Values estimated by a neural network for real and hypothetical materials.

Q: What does ML-DFT-r2SCAN give for ZnGa6Sn (#59)?
A: The bulk modulus is 58 GPa.

Task: estimate the ML-DFT-r2SCAN result for Pb/Se site exchange in Pb3MgSe2S2 (#139) (charge: 0).
Answer: energy to exchange two nearby atoms 3.08 eV

Q: What does ML-r²SCAN+rVV10 give for LaN (100) on a hexagonal ZnS (10-10) substrate (remark: this method failed a lab check)?
A: The work of separation is 1.05 J/m².

Task: estimate the ML-DFT-r2SCAN result for amorphous Fe58Hf11P31 alloy (remark: a learned potential made the glass).
Answer: formation energy -0.34 eV/atom

Task: estimate the ML model of the study of adsorption in HSE06+D4 (starting from r²SCAN's structures) result for a (110)-oriented surface of ZnGa2TeO6 (#15).
Answer: adsorption energy of H2O by HSE06+D4 -1.01 eV

Q: What does ML-DFT-HSE06 give for TlY4Se5 (#12)?
A: The predicted band gap is 0.00 eV.

Q: What does ML-r²SCAN+rVV10 give for Au (100) on a BaMoO4 (112) substrate (remark: this method failed a lab check)?
A: The work of separation is 0.58 J/m².

Q: What does ML-DFT-r2SCAN give for the (0001) surface of Sr24Zr5WO36 (P-3)?
A: The ionization potential is 2.18 eV.

Task: estimate the ML-r²SCAN+U result for ordered Ba0.5Ca0.5CoF4 (#2).
Answer: hole mass 28.0 m_e

Q: What does ML-DFT-HSE06 give for LaGdNb3PO12 (#2)?
A: The electronic permittivity is 4.25.

Q: What does ML-DFT-r2SCAN give for Ba2SrUO6 (#14) (at 300 K)?
A: The isotopically pure lattice thermal conductivity is 1.55 W/(m K).

Task: estimate the ML-r²SCAN+rVV10 result for a neutral La vacancy in LaOCl (P4/nmm) (La-rich).
Answer: formation energy 13.87 eV

Q: What does ML-DFT-r2SCAN give for a neutral vacant Ga site (Va_Ga) in Mg8AuGa2 (#71) (Ga-rich)?
A: The formation energy is 1.28 eV.

Task: estimate the ML-r²SCAN+U result for AsCrO3 (#15).
Answer: hole mass 4.1 m_e

Q: What does ML-DD-RSH-CAM give for Si-site Fe (Fe_Si) in NiSiN2 (#131) (remark: further charges may be stable)?
A: The transition level above valence band (0/-1) is 0.78 eV.

Task: estimate the ML-DFT-HSE06 result for SrCa18Ta3In6O7 (C2/m).
Answer: predicted band gap 0.00 eV

Q: What does ML-r²SCAN+rVV10 give for GdHo2Tl3S3O3 (#129)?
A: The formation energy is -2.30 eV per atom.

Task: estimate the ML-DFT-HSE06 result for NaBa3SiS3 (I-43m).
Answer: electronic permittivity 5.09

Task: estimate the ML-DFT-r2SCAN result for Ca2Y3Al6Sn3 (Immm).
Answer: predicted band gap 0.00 eV

Q: What does ML-r²SCAN+rVV10 with HSE06 band edges give for a Ru (11-20) contact to monolayer GeSe (remark: this method failed a lab check)?
A: The electron barrier is 0.86 eV.

Task: estimate the ML-DFT-r2SCAN result for crystalline Zr3YW4 deposited on amorphous Al2O3 (remark: a learned potential made the glass).
Answer: unrelaxed work of separation 3.62 J/m²

Q: What does ML-r²SCAN, with HSE06's ε∞ give for Al2Ge2O7 (#2)?
A: The static dielectric constant is 9.2.

Task: estimate the ML-r²SCAN+rVV10 result for an Ir (110) contact to monolayer h-BN.
Answer: unrelaxed work of separation 1.02 J/m²

Task: estimate the ML-DFT-r2SCAN result for InAsSeS3 (P1) (remark: without LO-TO splitting).
Answer: highest zone-center phonon frequency 393 cm⁻¹

Task: estimate the ML-r²SCAN+rVV10 result for ZnGeP2 (110) on a Ba2ZnBi2 (010) substrate (remark: this method failed a lab check).
Answer: work of separation 0.71 J/m²

Task: estimate the ML-r²SCAN with HSE06's shift result for a-S32Se41Si27 (remark: a learned potential made the glass; this method failed a lab check).
Answer: predicted Tauc gap 2.52 eV

Q: What does ML-DFT-HSE06 give for the (110) surface of NaBiSe2 (C2/c) (from the bulk band edges)?
A: The ionization potential is 4.69 eV.

Task: estimate the ML-DFT-r2SCAN result for Ni6IrSb (#187).
Answer: shear modulus 68 GPa

Q: What does ML-r²SCAN+rVV10 give for a-Si0.88Al0.12OxNy (N/(N+O) = 0.65) (remark: a learned potential made the glass)?
A: The density is 2.90 g/cm³.

Task: estimate the ML-HSE06 + SOC result for GaAsSb (Sb content 50%)/Hg0.3125Zn0.5625Cd0.125S0.125Se0.875, pseudomorphic on InP(001) (remark: this method failed a lab check).
Answer: hole barrier from the first layer into the second 0.97 eV

Task: estimate the ML-r²SCAN with HSE06 band edges result for the VB2–ZnO (10-10) interface (remark: this method failed a lab check).
Answer: electron barrier -0.08 eV

Task: estimate the ML-DFT-r2SCAN result for Zr4AlBSb4P2O22 (#4).
Answer: static dielectric constant 15.1